Surrogate-model predictions

P63/mmc RhTe(10-11) on Cmcm NiB(111) by estimated r2SCAN+rVV10 -> work of separation 2.46 J/m²
Hf$_3$Te$_2$(001)/Bi$_2$Ir$_2$O$_7$(100) by estimated r2SCAN+rVV10 -> work of separation 0.55 J/m²
Fe(100)/AgInO$_2$(01$\bar{1}$2) by estimated r2SCAN+rVV10 (remark: this method failed a lab check: work of separation) -> work of separation 1.9 J/m²
NbPd$_3$(112)/SrN$_2$O$_6$(111) by estimated r2SCAN+rVV10 (remark: this method failed a lab check: work of separation) -> work of separation 0.69 J/m²
HfRu(100)/MgF$_2$(100) by estimated r2SCAN+rVV10 (remark: this method failed a lab check: work of separation) -> work of separation 1.04 J/m²
interface between Rh(001) and MgB-ended MgB$_2$(10$\bar{1}$4) (aluminium diboride structure) by estimated r2SCAN+rVV10 (remark: this method has passed no lab check, and failed one on pairs that react) -> work of separation 4.09 J/m²
InSb(111)A/BaAgSb(11$\bar{2}$0) by estimated r2SCAN+rVV10 -> work of separation 0.94 J/m²
ThSe(100)/ZnSe(110) by estimated r2SCAN+rVV10 (remark: this method failed a lab check: work of separation) -> work of separation 0.77 J/m²
Ni$_3$Sn$_4$(001)/BiCuS$_2$(001) by estimated r2SCAN+rVV10 (remark: this method failed a lab check: work of separation) -> work of separation 1.07 J/m²
P63/mmc Ti(0001) on P63/mmc Sr(10-11) by estimated r2SCAN+rVV10 -> work of separation 1.81 J/m²
NaBr(100)/cubic GaN(110) by estimated r2SCAN+rVV10 -> work of separation 0.39 J/m²
interface between CuPd(110) and HfO$_2$(001) (tetragonal zirconia structure) by estimated r2SCAN+rVV10 (remark: this method failed a lab check: a work of adhesion's change between two substrates) -> work of separation 1.21 J/m²
R-3c LaCuO3(01-12) on P-421c Pd4S(100) by estimated r2SCAN+rVV10 -> work of separation 2.45 J/m²
Ta$_4$N$_5$(100)/NiAs(10$\bar{1}$1) by estimated r2SCAN+rVV10 -> work of separation 2.33 J/m²
YZn(100)/PdCoO$_2$(0001) by estimated r2SCAN+rVV10 -> work of separation 6.17 J/m²
interface between TiN(001) and Sr-ended SrHfO$_3$(101) (orthorhombic perovskite structure) by estimated r2SCAN+rVV10 (remark: this method failed a lab check: a work of adhesion's change between two substrates) -> work of separation 1.05 J/m²